Within ML-DFT-r2SCAN, the (310) surface of Tb3Pr2Ru4 (space group C2/m) is found to have a workfunction of 3.1 eV.

Within ML-DFT-r2SCAN, the (110) surface of ScErNb (space group P4/nmm) is found to have a workfunction of 3.6 eV.

Within ML-DFT-r2SCAN, the (112) facet of GaPdZr (space group Pnma) is found to have a workfunction of 4.2 eV.

The (010) facet of Rh2SbTb2 (space group C2/c) was studied in ML-DFT-r2SCAN, where its workfunction equals 3.6 eV.

Within ML-DFT-r2SCAN, the (201) surface of MgTa2Si2 (space group P4/mbm) is found to have a workfunction of 4.4 eV.

Within ML-DFT-r2SCAN, the (100) facet of InLa2Rh2 (space group P4/mbm) is found to have a workfunction of 3.0 eV.

Within ML-DFT-r2SCAN, the (170) facet of FeLaN4Zr2 (space group Cmcm) is found to have a workfunction of 2.6 eV.

Within ML-DFT-r2SCAN, the (10-12) facet of AsGa2Pt2 (space group P-3m1) is found to have a workfunction of 4.7 eV.

The (110) facet of As2EuTi2 (space group Imma) was studied in ML-DFT-r2SCAN, where its workfunction equals 3.2 eV.

Within ML-DFT-r2SCAN, the (31-1) facet of tungsten(III) oxide (space group C2/c) is found to have a workfunction of 4.1 eV.

Within ML-DFT-r2SCAN, the (110) facet of Co5GaNi2 (space group Amm2) is found to have a workfunction of 4.6 eV.

The (11-2) surface of K4Au8Ga (space group C2/m) was studied in ML-DFT-r2SCAN, where its workfunction equals 3.1 eV.

Within ML-r²SCAN+rVV10, the (110) facet of CsKPo4 (space group P4/mmm) is found to have a workfunction of 3.7 eV.

The (241) facet of CFeSc (space group Cmmm) was studied in ML-DFT-r2SCAN, where its workfunction equals 3.6 eV.

The (31-1) facet of Ca3LaSi4 (space group C2/m) was studied in ML-DFT-r2SCAN, where its workfunction equals 3.2 eV.

Within ML-DFT-r2SCAN, the (2-1-14) facet of Cr5O6 (space group P-31c) is found to have a workfunction of 3.7 eV.